Learned estimates of DFT results for materials that may not exist.

Na2GeTe7Ru7S10 [P-1, triclinic] by ML-HSE06 -> estimated band-gap energy 1.10 eV
LiScCl6 [P-31m, trigonal] by ML-HSE06 -> estimated band-gap energy 3.42 eV
Li4Ca3Ge2N6 [C2/m, monoclinic] by ML-HSE06 -> estimated band-gap energy 3.80 eV
AgKTl2Te4 [I422, tetragonal] by ML-HSE06 -> estimated band-gap energy 0.08 eV
K4Tl8La4OS11 [P-1] by ML-DD-RSH-CAM with spin-orbit coupling -> estimated band-gap energy 2.43 eV
NaTlHPO3 [P-1, triclinic] by ML-HSE06+D3 -> estimated band-gap energy 4.84 eV
SrCaCdBiAs [Cmc21] by ML-HSE06 -> estimated band-gap energy 0.76 eV
Ba2LuUO6 [Fm-3m, cubic] by ML-HSE06 -> estimated band-gap energy 4.10 eV
AgVTe3 [C2/m, monoclinic] by ML-GW (G0W0@r2SCAN) -> estimated band-gap energy 0.32 eV
CsTl2ZnHg5Cl15 [C2/m] by ML-HSE06 -> estimated band-gap energy 3.94 eV
Lu2MnZrO6 [P2_1/c, monoclinic] by ML-HSE06 -> estimated band-gap energy 4.24 eV
TbZr2Co3Sb2Te [P3m1] by ML-HSE06 (remark: 4f levels left out) -> estimated band-gap energy 1.23 eV
Sr2CuAgAs2 [P-6m2, hexagonal] by ML-HSE06 -> estimated band-gap energy 0.49 eV
RbPdPSe4 [I4/mcm, tetragonal] by ML-HSE06 -> estimated band-gap energy 2.14 eV
Si64C [Cmm2] by ML-HSE06 -> estimated band-gap energy 0.92 eV
Ca7B11P3O20F22 [Cmc2_1, orthorhombic] by ML-HSE06 -> estimated band-gap energy 7.90 eV